Machine-learning estimates, not calculations

According to estimated HSE06, Se at the O position neighboring K at an interstitial site (Se_{O}–Kᵢ) in ferroelectric orthorhombic HfO₂ (remark: shallow levels aren't counted) has a triple acceptor level (3-/2-) above Ev of 5.9 eV. At the ML-predicted HSE06 level, F on C's site next to Sc on C's site in 4H-SiC (space group P63mc) (remark: shallow levels aren't counted) shows a donor level (0/1+) above Ev of 1.62 eV.